Machine-learning estimates, not calculations

compound	symmetry	case	theory	remark	result
monoclinic HfO$_{2}$	P2$_{1}$/c	(Cr$_{i}$ + Mo$_{Hf}$) complex	estimated DFT-HSE06	-	binding energy (positive if they attract) (Mo_Hf(+2) + Cr_i(+3) → Mo_Hf–Cr_i(+5)) -1.19 eV
4H-SiC	-	complex of vanadium at the silicon position and bismuth at the silicon position	ML-predicted DFT-HSE06	shallow levels aren't counted	transition level below conduction band (+2/+1) 2.52 eV